The following values are all machine-learning estimates of the named functional's results, rather than calculations or measurements. Some random noise has been added.

Method: surrogate HSE06; property: interstitial trapping energy; structure: the complex formed when an interstitial B atom joins a monovacancy with three Ga substituted in its first shell in silicon (remark: all defects neutral); value: about 4.55 eV.
The surrogate HSE06 functional places the pair binding energy for one Fe atom in place of a host Ge atom adjacent to the F-on-Ge substitution in SiGe, ordered as zinc blende (the real alloy is random) (remark: all defects neutral) at about 1.1 eV.
Property: interstitial binding energy (relative to the existing neutral cluster and a distant neutral interstitial, positive if bound); system: the Hf interstitial held at the dopant-decorated vacancy Sb3V in Ge; surrogate HSE06 value: 1.59 eV.
For reference, the surrogate HSE06 binding energy of the added interstitial for W at an interstitial site trapped by the vacancy-dopant cluster S4V in Si (remark: all defects neutral) is 0.3 eV.
What does surrogate HSE06 give for the incremental binding energy (separate cluster and interstitial minus the combined complex, all neutral) of a single Pd interstitial trapped by a monovacancy with four Be substituted in its first shell in silicon? about 2.4 eV.
